Machine-learning estimates, not calculations

Task: estimate the ML-estimated HSE06 hybrid DFT result for the Cu–Cu complex (Cu(i)–Cu(i)) in low quartz (silicon(IV) oxide) (remark: shallow levels aren't counted).
Answer: transition level ε(0/2-) measured from the VBM 7.12 eV

Q: What does surrogate HSE06 hybrid DFT give for B on Zr's site next to interstitial Na in monoclinic ZrO2 in P21/c?
A: The pairing energy for E_F at the CBM (positive = bound) is 1.67 eV.

Task: estimate the ML-estimated HSE06 hybrid DFT result for the Sc–C complex (Sc(Al)–C(i)) in AlN (aluminium nitride) (remark: shallow levels aren't counted).
Answer: transition level ε(1-/2-) measured from the VBM 3.81 eV

Q: What does ML-predicted HSE06 hybrid DFT give for the I–Ti complex (I(O)–Ti(Hf)) in monoclinic hafnium(IV) oxide (remark: shallow levels aren't counted)?
A: The transition level ε(2-/3-) measured from the VBM is 5.68 eV.

Task: estimate the ML-predicted HSE06 hybrid DFT result for the Sr–K complex (Sr(La)–K(i)) in hexagonal lanthanum sesquioxide in P-3m1.
Answer: pairing energy for neutral pair from neutral constituents (positive = bound) 5.03 eV

Q: What does estimated HSE06 hybrid DFT give for the La–vacancy complex (La(Ga)–v(N)) in GaN (gallium mononitride)?
A: The pairing energy for neutral pair from neutral constituents (positive = bound) is 1.31 eV.

Q: What does surrogate HSE06 hybrid DFT give for the Li–Cr complex (Li(Zn)–Cr(i)) in ZnO (zinc monoxide) (remark: shallow levels aren't counted)?
A: The transition level ε(1+/0) measured from the VBM is 2.17 eV.

Q: What does estimated HSE06 hybrid DFT give for the As–Ga complex (As(In)–Ga(Zn)) in InGaZnO4 (indium gallium zinc oxide) in P2/m (ordered alloy structure)?
A: The pairing energy for neutral pair from neutral constituents (positive = bound) is 0.12 eV.

Task: estimate the ML-HSE06 hybrid DFT result for the Al–Be complex (Al(Si)–Be(i)) in zinc-blende SiGe (ordered alloy structure).
Answer: pairing energy for (Al(Si)–Be(i))′ formed from Al(Si)′ + Be(i)× (positive = bound) 0.13 eV

Q: What does ML-predicted HSE06 hybrid DFT give for the In–vacancy complex (In(W)–v(S)) in 2H-tungsten(IV) sulfide?
A: The pairing energy for E_F at midgap (positive = bound) is 0.55 eV.

Task: estimate the estimated HSE06 hybrid DFT result for the N–N complex (N(O)–N(i)) in cubic yttrium sesquioxide.
Answer: pairing energy for (N(O)–N(i))••• formed from N(O)•• + N(i)• (positive = bound) 1.59 eV

Q: What does ML-predicted HSE06 hybrid DFT give for the Li–F complex (Li(Al)–F(i)) in corundum (aluminum(III) oxide)?
A: The pairing energy for E_F at the VBM (positive = bound) is 0.91 eV.

Q: What does ML-predicted HSE06 hybrid DFT give for the Hf–Nb complex (Hf(Ga)–Nb(Ga)) in beta-gallium sesquioxide (remark: shallow levels aren't counted)?
A: The transition level ε(2+/1+) measured from the VBM is 3.17 eV.

Task: estimate the ML-predicted HSE06 hybrid DFT result for diffusion of interstitial Cl in In2O3 (diindium trioxide) in Ia-3 (bixbyite, q=+3).
Answer: migration barrier 1.81 eV

Task: estimate the ML-predicted HSE06 hybrid DFT result for diffusion of the C(O)-v(O) complex in HfSiO4 (hafnium(IV) silicate) in I4_1/amd (zircon-type, q=+2).
Answer: migration barrier 2.5 eV

Task: estimate the ML-estimated HSE06 hybrid DFT result for the La–N complex (La(Mo)–N(S)) in molybdenite (moly disulfide) in P6_3/mmc (remark: shallow levels aren't counted).
Answer: transition level ε(1-/2-) measured from the VBM 0.93 eV

Q: What does estimated HSE06 hybrid DFT give for the Se–Cr complex (Se(Si)–Cr(i)) in Si (elemental silicon)?
A: The pairing energy for (Se(Si)–Cr(i))• formed from Se(Si)× + Cr(i)• (positive = bound) is 0.87 eV.

Q: What does ML-predicted r2SCAN meta-GGA give for diffusion of the Sb(Si)-v(Si) complex in NiSi (nickel monosilicide) in Pnma (orthorhombic)?
A: The migration barrier is 1.78 eV.

Task: estimate the estimated HSE06 hybrid DFT result for F on C's site next to F on C's site in 4H-SiC in P63mc (remark: shallow levels aren't counted).
Answer: transition level ε(2+/0) measured from the VBM 2.15 eV

Task: estimate the surrogate HSE06 hybrid DFT result for the La–Zr complex (La(Ti)–Zr(Ti)) in rutile titanium(IV) oxide (remark: shallow levels aren't counted).
Answer: transition level ε(1+/0) measured from the VBM 0.4 eV

Q: What does estimated HSE06 hybrid DFT give for the Cl–N complex (Cl(As)–N(As)) in cubic boron monoarsenide?
A: The pairing energy for (Cl(As)–N(As))′ formed from Cl(As)× + N(As)′ (positive = bound) is 0.78 eV.

Q: What does ML-HSE06 hybrid DFT give for the Cd–N complex (Cd(Si)–N(i)) in β-trisilicon tetranitride (remark: shallow levels aren't counted)?
A: The transition level ε(3-/5-) measured from the VBM is 4.58 eV.

Task: estimate the ML-estimated r2SCAN meta-GGA result for diffusion of the P(Ti)-v(Ti) complex in TiN (titanium(III) nitride).
Answer: migration barrier 3.68 eV

Task: estimate the ML-HSE06 hybrid DFT result for the Ba–Ba complex (Ba(Ge)–Ba(Ge)) in tetragonal germanium(IV) oxide.
Answer: pairing energy for (Ba(Ge)–Ba(Ge))′′ formed from Ba(Ge)′ + Ba(Ge)′ (positive = bound) 1.36 eV

Q: What does estimated HSE06 hybrid DFT give for the Li–Sr complex (Li(Zr)–Sr(Zr)) in HfZrO4 (hafnium zirconate) in Pc (ordered alloy structure)?
A: The pairing energy for (Li(Zr)–Sr(Zr))′′′ formed from Li(Zr)′ + Sr(Zr)′′ (positive = bound) is 0.73 eV.

Q: What does estimated HSE06 hybrid DFT give for the Zr–vacancy complex (Zr(Ga)–v(P)) in GaP (gallium monophosphide)?
A: The pairing energy for E_F at the CBM (positive = bound) is 1.88 eV.

Q: What does ML-HSE06 hybrid DFT give for the Mg–Zn complex (Mg(Ti)–Zn(Ti)) in antiferrodistortive strontium titanium trioxide (remark: shallow levels aren't counted)?
A: The transition level ε(2-/4-) measured from the VBM is 0.98 eV.

Q: What does estimated HSE06 hybrid DFT give for the O–Cu complex (O(C)–Cu(i)) in C (carbon) in Fd-3m?
A: The pairing energy for (O(C)–Cu(i))× formed from O(C)× + Cu(i)× (positive = bound) is 3.38 eV.

Q: What does ML-estimated HSE06 hybrid DFT give for the Ga–Zn complex (Ga(Ge)–Zn(Ge)) in Ge (germanium)?
A: The pairing energy for neutral pair from neutral constituents (positive = bound) is -0.11 eV.

Q: What does ML-r2SCAN meta-GGA give for diffusion of interstitial B in AlAs (aluminium arsenide) (q=+3)?
A: The migration barrier is 0.75 eV.

Q: What does surrogate HSE06 hybrid DFT give for Fe on Si's site next to P on Si's site in Si2N2O in Cmc21 (remark: shallow levels aren't counted)?
A: The transition level ε(1-/3-) measured down from the CBM is 0.74 eV.

Task: estimate the ML-estimated HSE06 hybrid DFT result for the La–Na complex (La(Sc)–Na(i)) in cubic scandium sesquioxide in Ia-3 (remark: shallow levels aren't counted).
Answer: transition level ε(2+/1+) measured from the VBM 0.27 eV